These calculated values have been blurred a little, so none is exact.

For crystalline Rh in contact with ZrO2 (remark: a learned potential made the glass), the approximate r²SCAN W_sep (unrelaxed) is 0.96 J m-2.
Here the Wad (unrelaxed) for 1L-PdSe2 contacted by 1T-TaS2 is given by approximate r2SCAN+rVV10 as 0.57 J m-2.
For reference, the approximate r2SCAN+rVV10 Wad (unrelaxed) for monolayer MoTe2 on PtTe is about 0.47 J m-2.
For the W_sep (unrelaxed) for crystalline Ru3W on amorphous ZrO2 with 4.5 O/nm² between them (remark: a learned potential made the glass), the approximate r²SCAN value is 2.3 J m-2.
Our approximate r2SCAN+rVV10 estimate of the Wad (unrelaxed) for 1L-WSe2 contacted by Ru (10-10) is 1.6 J m-2.
With exchange and correlation described by approximate r2SCAN+rVV10, the Wad (unrelaxed) for 1L-PdSe2 contacted by Ga (010) (remark: the sheet didn't stay whole) is about 2.57 J m-2.
Method: approximate r²SCAN; property: W_sep (unrelaxed); structure: Ca in contact with HfO2 (remark: a learned potential made the glass); value: 2.78 J m-2.
Within approximate r2SCAN+rVV10, the Wad (unrelaxed) for 1L-Bi2Te3 contacted by Os (0001) (remark: the sheet didn't stay whole) comes to 1.7 J m-2.
For reference, the approximate r²SCAN W_sep (unrelaxed) for crystalline NbVC2 in contact with Al2O3, interfacial oxygen 7 nm⁻² (remark: a learned potential made the glass) is about 2.06 J m-2.
Within approximate r²SCAN, the W_sep (unrelaxed) for largely disordered Ca3Ba in contact with HfO2, interfacial oxygen 2 nm⁻² (remark: a learned potential made the glass) comes to about 2.4 J m-2.
Applied to largely disordered Tl3Nb in contact with HfO2, interfacial oxygen 2 nm⁻² (remark: a learned potential made the glass), approximate r²SCAN gives the W_sep (unrelaxed) as about 1.04 J m-2.
As for crystalline Cu in contact with ZrO2 (remark: a learned potential made the glass), the W_sep (unrelaxed) with approximate r²SCAN comes out at 1.1 J m-2.
Here the W_sep (unrelaxed) for Ir3Y on amorphous Al2O3 (remark: a learned potential made the glass) is given by approximate r²SCAN as 2.3 J m-2.
